Machine-learning estimates, not calculations

We ran ML-estimated HSE06 on a nearest-neighbor pair of a Te_S substitution and niobium on the tungsten site in 2H-WS2 (P63/mmc) and found that its binding energy associated with Nb_W(-1) + Te_S(0) → Nb_W–Te_S(-1) is -0.03 eV.